Estimates from a network trained on simulations for possibly hypothetical materials (not simulated directly).

When Sn2SI2 (R-3m) is calculated with ML-r2SCAN+rVV10, the conduction-band effective mass is 0.28 m0.
When Tl2K2GeCl6 (C2/m) is calculated with ML-r2SCAN+U+rVV10, the conduction-band effective mass is 0.63 m0.
When GaAsS4 (P21/c) is calculated with ML-r2SCAN+rVV10, the conduction-band effective mass is 1.03 m0.
We ran ML-r2SCAN on Mg3P6O6N8 (P-3) and found that its conduction-band effective mass is 0.72 m0.
When C8H24Te7Ta (C2) is calculated with ML-r2SCAN+rVV10, the conduction-band effective mass is 3.8 m0.
We ran ML-r2SCAN on La3SbO3 (Fmmm) and found that its conduction-band effective mass is 1.21 m0.
When IrSiAs3 (Pc) is calculated with ML-r2SCAN, the conduction-band effective mass is 0.45 m0.
We ran ML-r2SCAN on Li2Zr2Sb2AsIr (P3) and found that its conduction-band effective mass is 0.72 m0.
We ran ML-r2SCAN on ReTiPuBr7F4 (P21) and found that its conduction-band effective mass is 28 m0.
When FeInB2O6 (R-3) is calculated with ML-r2SCAN+U, the conduction-band effective mass is 19.6 m0.
When Ag2AtBr (P3m1) is calculated with ML-r2SCAN+rVV10, the conduction-band effective mass is 0.190 m0.
We ran ML-r2SCAN+rVV10 on C4H6S4 (P21/c) and found that its conduction-band effective mass is 2.54 m0.